Crystal, Theory, Remark, Interfacial work of separation [J/m^2]
Zn(0001) on MoC(10−11) (tungsten carbide structure), ML-r²SCAN+rVV10, this method failed a lab check, 2.43